Within ML-r²SCAN, BiSe5Sr2Y in No. 36 is found to have a hole eff. mass of 0.68 m_0. AgCl5PbZn in No. 15 was studied in ML-r2SCAN+rVV10, where its hole eff. mass equals 2.50 m_0. Within ML-r²SCAN, GaNaO6Ti2 in No. 2 is found to have a hole eff. mass of 5.8 m_0. Within ML-r2SCAN+rVV10, C10H6Cl2Li2S2 in P-1 is found to have a hole eff. mass of 4.4 m_0. Within ML-r²SCAN, CsGeKS4Zn in No. 15 is found to have a hole eff. mass of 2.24 m_0. AuSeTl in No. 51 was studied in ML-r2SCAN+rVV10, where its hole eff. mass equals 0.42 m_0. Al4B2CoO10 in No. 14 was studied in ML-r2SCAN+U, where its hole eff. mass equals 13.8 m_0. Ba3Be4P4F2 in I4/mmm (carriers: holes) was studied in ML-HSE06 with spin-orbit coupling where it matters, averaged at 300 K, over all directions, where its average hole effective mass (HSE06) equals 0.53 m_0. Within ML-r2SCAN+rVV10, K2Pb2Se6U in No. 12 is found to have a hole eff. mass of 1.18 m_0. BCrO6Ta in No. 102 was studied in ML-r2SCAN+U, where its hole eff. mass equals 2.15 m_0. Within ML-r2SCAN+U, La2O7W2 in No. 88 is found to have a hole eff. mass of 2.24 m_0. Within ML-r²SCAN, Li6MgS4 in No. 137 is found to have a hole eff. mass of 1.68 m_0. Within ML-r²SCAN, B2BaO6Po in No. 148 is found to have a hole eff. mass of 3.5 m_0. C13H14N2O5Mo in No. 6 was studied in ML-r2SCAN+rVV10, where its hole eff. mass equals 7.6 m_0. CoO8S2Sr in No. 3 was studied in ML-r2SCAN+U, where its hole eff. mass equals 13.2 m_0. O14Rh3Sr2TlW2 in No. 160 was studied in ML-r²SCAN, where its hole eff. mass equals 3.22 m_0. Within ML-r²SCAN, GdLiO6S2 in No. 15 is found to have a hole eff. mass of 4.7 m_0. K2LaNpTe4 in No. 10 was studied in ML-r2SCAN+rVV10, where its hole eff. mass equals 1.13 m_0. Sc9Al2Ga2N13 in P-1 was studied in ML-r²SCAN, where its hole eff. mass equals 0.86 m_0. AgAsMgSe7Zn3 in No. 146 was studied in ML-r2SCAN+rVV10, where its hole eff. mass equals 1.11 m_0. CLa2N2O2 in No. 164 was studied in ML-r²SCAN, where its hole eff. mass equals 3.08 m_0. Within ML-r²SCAN, Ca2O8SrV2 in No. 148 is found to have a hole eff. mass of 4.4 m_0. Within ML-r²SCAN, Fr2RbEuF6 in Fm-3m is found to have a hole eff. mass of 19.1 m_0. MgNbO6Ta in No. 163 was studied in ML-r²SCAN, where its hole eff. mass equals 2.55 m_0. AgGaGe2Se6 in No. 9 was studied in ML-r2SCAN+rVV10, where its hole eff. mass equals 1.62 m_0. Within ML-r2SCAN+rVV10, Cr10H9O3N2Br·H2O in No. 1 is found to have a hole eff. mass of 15.9 m_0. Within ML-r2SCAN+rVV10, Pb3Sn2Sr5Te10 in No. 37 is found to have a hole eff. mass of 0.42 m_0. Within ML-r²SCAN, Ag2BaCa5N14Si7 in No. 13 is found to have a hole eff. mass of 1.66 m_0. Within ML-r²SCAN, BCoCr4S8 in No. 216 is found to have a hole eff. mass of 2.52 m_0. Cu2GeHgS3Sn in No. 8 was studied in ML-HSE06 with spin–orbit coupling, where its hole eff. mass equals 0.54 m_0. Cs3ZrH3I8 in C2/c was studied in ML-r2SCAN+rVV10, where its hole eff. mass equals 2.31 m_0. Ge6OSe4 in No. 14 was studied in ML-r2SCAN+rVV10, where its hole eff. mass equals 0.57 m_0.